Approximate values from a learned model for real and hypothetical materials.

1. Ba2CaIn2O6 in I4/mmm: ML-r2SCAN+U vibrational Helmholtz free energy at 600 K -107 meV per atom
2. CsFr2K3Sb3Tl3 in P-1, No. 2: ML-r2SCAN+rVV10 estimated energy gap including spin-orbit interaction 0.50 eV
3. InGaAlSb3 in Imm2, (010) surface, from the bulk band edges: ML-r2SCAN+rVV10 conduction band minimum below the vacuum level 4.05 eV
4. P2Se6Zn9 in Imm2, No. 44: ML-r2SCAN+rVV10 formation energy per atom including spin-orbit coupling -0.65 eV/atom